{"compound": "Nb(110) on top of CaWO4(001) (scheelite type)", "method": "ML-r²SCAN+rVV10", "remark": "this method failed a lab check", "work of separation [J/m²]": 1.79}
{"compound": "Co(0001) on top of NaTaO3(001) (orthorhombic perovskite type)", "method": "ML-r²SCAN+rVV10", "remark": "this method failed a lab check", "work of separation [J/m²]": 1.19}
{"compound": "Pb(001) on top of Pd-terminated PdCoO2(0001) (delafossite type)", "method": "ML-r²SCAN+rVV10", "remark": "this method failed a lab check", "work of separation [J/m²]": 3.19}
{"compound": "Ni(001) on top of Li3PO4(010) (lithiophosphate type)", "method": "ML-r²SCAN+rVV10", "remark": "this method failed a lab check", "work of separation [J/m²]": 0.80}
{"compound": "Cu(001) on B-ended TiB2(0001) (aluminium diboride structure)", "method": "ML-r²SCAN+rVV10", "remark": "this method failed a lab check", "work of separation [J/m²]": 4.18}
{"compound": "Cu(111) on HfSiO4(101) (zircon structure)", "method": "ML-r²SCAN+rVV10", "remark": "this method failed a lab check", "work of separation [J/m²]": 1.09}
{"compound": "RuAl(110) on top of Ti-terminated Ti2AlN(0001) (211 MAX type)", "method": "ML-r²SCAN+rVV10", "remark": "this method failed a lab check", "work of separation [J/m²]": 5.35}
{"compound": "Cu3Au(111) on top of LiTaO3(11−20) (lithium niobate type)", "method": "ML-r²SCAN+rVV10", "remark": "this method failed a lab check", "work of separation [J/m²]": 0.97}
{"compound": "Sc(0001) on TiO2-ended BaTiO3(001) (cubic perovskite structure)", "method": "ML-r²SCAN+rVV10", "remark": "this method failed a lab check", "work of separation [J/m²]": 3.49}
{"compound": "AgMg(110) on top of BaF2(111) (fluorite type)", "method": "ML-r²SCAN+rVV10", "remark": "this method failed a lab check", "work of separation [J/m²]": 0.56}
{"compound": "W(110) on top of RuB2(210) (ruthenium diboride type)", "method": "ML-r²SCAN+rVV10", "remark": "this method failed a lab check", "work of separation [J/m²]": 4.68}
{"compound": "Pb(111) on top of N-terminated Ta2N(0001) (ε-Fe2N type)", "method": "ML-r²SCAN+rVV10", "remark": "this method failed a lab check", "work of separation [J/m²]": 0.81}
{"compound": "Cu3Au(111) on top of YB6(111) (calcium hexaboride type)", "method": "ML-r²SCAN+rVV10", "remark": "this method failed a lab check", "work of separation [J/m²]": 1.94}
{"compound": "Pt(111) on top of V-terminated SrVO3(001) (cubic perovskite type)", "method": "ML-r²SCAN+rVV10", "remark": "this method failed a lab check", "work of separation [J/m²]": 1.45}
{"compound": "RuAl(110) on top of Si3N4(0001) (α-silicon nitride structure)", "method": "ML-r²SCAN+rVV10", "remark": "this method failed a lab check", "work of separation [J/m²]": 2.42}
{"compound": "Rh(001) on top of Mo2N(100) (anti-anatase type)", "method": "ML-r²SCAN+rVV10", "remark": "this method failed a lab check", "work of separation [J/m²]": 4.48}
{"compound": "Pt(001) on top of LaGaO3(100) (orthorhombic perovskite type)", "method": "ML-r²SCAN+rVV10", "remark": "this method failed a lab check", "work of separation [J/m²]": 1.61}
{"compound": "Ta(110) on top of LiYF4(112) (scheelite type)", "method": "ML-r²SCAN+rVV10", "remark": "this method failed a lab check", "work of separation [J/m²]": 0.77}
{"compound": "NiAl(110) on top of Li3PO4(110) (lithiophosphate type)", "method": "ML-r²SCAN+rVV10", "remark": "this method failed a lab check", "work of separation [J/m²]": 0.49}
{"compound": "CuZn(110) on top of CaO(001) (rock salt type)", "method": "ML-r²SCAN+rVV10", "remark": "this method failed a lab check", "work of separation [J/m²]": 0.78}
{"compound": "Cu(111) on top of Ta2C(01−12) (anti-CdI2 type)", "method": "ML-r²SCAN+rVV10", "remark": "this method failed a lab check", "work of separation [J/m²]": 3.42}
{"compound": "TiN(001) on Ta2Si(101) (CuAl2 structure)", "method": "ML-r²SCAN+rVV10", "remark": "this method failed a lab check", "work of separation [J/m²]": 2.73}
{"compound": "Pt(111) on top of WO2(100) (tugarinovite type)", "method": "ML-r²SCAN+rVV10", "remark": "this method failed a lab check", "work of separation [J/m²]": 2.09}
{"compound": "Mo(110) on Mo2N(101) (anti-anatase structure)", "method": "ML-r²SCAN+rVV10", "remark": "this method failed a lab check", "work of separation [J/m²]": 4.63}